Estimates for ideal, clean interfaces

ML-predicted r2SCAN+rVV10 gives a TiC(100)/AuZn(110) junction a work per unit area to separate the interface into two free surfaces of 1.95 J/m2.